Estimates, from a fitted model

# ML-estimated enthalpy of formation [eV/atom]; ML-estimated modulus of compression [GPa]; ML-estimated Debye temperature [kelvin]; ML-estimated volume per atom [Å³]; ML-estimated Young's modulus [GPa]
Sr₂Ho₃TeCl₃O₄ | -3.2, 67, 264, 20, 80
Ag₂FeSnSe₄ | -0.31, 48, 179, 26, 40
Au4C3 | 0.63, 80, 182, 15.9, 72
MoSn | -0.01, 140, 340, 18.9, 200
Fe2.6602Al0.1698O4 | -1.8, 200, 574, 10.2, 200
Cu6S5AsCl | -0.30, 67, 280, 17.6, 67
LaAl₄Ni | -0.55, 90, 412, 18.6, 130
K₃S | -0.9, 11, 160, 47, 9
Ti₃C | -0.56, 140, 492, 14.3, 190
ClFeO₄ | -0.55, 32, 322, 13.9, 50
Co₂GaO | -0.79, 170, 386, 10.9, 180
GdIn₂ | -0.58, 60, 202, 26, 77
Co2Cu2Sn3H6F26 | -2.2, 33, 307, 11.9, 45
CaH₂Br₂O₇ | -0.8, 33, 304, 13.2, 46
MoSr₂O₅ (space group C2/m) | -2.8, 69, 358, 15.1, 90
Ti₃N₄ | -1.6, 250, 768, 9.6, 370
MoBi | 0.19, 90, 221, 22, 120
Cr7N3 | -0.42, 260, 657, 10.0, 350
Zr₁₃Ta₆Si₄B₃ | -0.64, 160, 372, 17.9, 250
Zn₃Hf | -0.29, 110, 306, 16.3, 140
Ca₅Ga₃ | -0.42, 34, 260, 30, 41
SrGeS₃ | -1.3, 38, 270, 25, 50
Li₃Hg₂ | -0.36, 33, 181, 18.1, 35
TbSe3 | -1.3, 51, 206, 24, 66